1. tetraarsenic trisulfide [Pnma], Zn interstitial: an ML model of the study of a defect (r2SCAN+rVV10, against HSE06's band edges) (remark: further charges may be stable) defect formation enthalpy at mid-gap EF under the growth conditions most favourable to the defect 2.3 eV
2. Hg2BN2F [Pnma], N on B's site, in the growth that favours it most: ML-r2SCAN with HSE06 band edges (remark: further charges may be stable) defect formation energy at mid-gap 3.3 eV
3. dicopper sulfate [Fddd], Cu-site B: an ML model of the study of a defect (r2SCAN+rVV10, against HSE06's band edges, with one trapped carrier's self-interaction removed) (remark: further charges may be stable) defect formation enthalpy at mid-gap EF under the growth conditions most favourable to the defect 4.2 eV
4. PbBi2S4 [R-3m], S on Bi's site, in the growth that favours it most: ML-r2SCAN+rVV10 with HSE06 band edges (remark: further charges may be stable) defect formation energy at mid-gap 1.1 eV
5. C16H10N2OS [P-1], C-site P, in the growth that favours it most: ML-r2SCAN with HSE06 band edges (remark: further charges may be stable) defect formation energy at mid-gap 2.3 eV
6. CdGe7Te8 [R3m], Li on Cd's site, in the growth that favours it most: ML-r2SCAN+rVV10 with HSE06 band edges (remark: further charges may be stable) defect formation energy at mid-gap -0.4 eV
7. SrBiO2Br [Cmcm], Br-site S, in the growth that favours it most: ML-r2SCAN with HSE06 band edges (remark: further charges may be stable) defect formation energy at mid-gap 0.2 eV
8. MgCd4S5 [I-4], Ag on Cd's site, in the growth that favours it most: ML-r2SCAN+rVV10 with HSE06 band edges (remark: further charges may be stable) defect formation energy at mid-gap 0.7 eV